Surrogate-model predictions

[estimated HSE06] monoclinic HfO2, complex of Cd at a Hf site and Cu in place of one Hf atom: neutral binding energy = 0.97 eV